Surrogate-model predictions

Task: estimate the estimated HSE06 result for substitutional selenium on the sulfur sublattice paired with substitutional zirconium on the tungsten sublattice in bulk 2H-WS2 (remark: shallow levels aren't counted).
Answer: E(-1/-2) − E_VBM 0.59 eV

Q: What does ML-estimated HSE06 give for Mn on Al's site next to interstitial Ni in α-Al2O3?
A: The pair binding energy (Mn_Al(-1) + Ni_i(0) → Mn_Al–Ni_i(-1)) is 0.68 eV.

Task: estimate the surrogate r2SCAN result for Te_Ti + V_Ti complex in TiN (space group Fm-3m) (rock-salt).
Answer: rate-limiting migration barrier 4.14 eV

Q: What does ML-HSE06 give for K on Ga's site next to Zn on Ga's site in zinc-blende GaP?
A: The E_B (neutral) is 0.56 eV.